Surrogate-model predictions (not first-principles results)

ML-DFT-r2SCAN gives Sc2Mg3Sn3 (space group R-3) an interband imaginary permittivity ε″ at 1.5 eV of 26.4.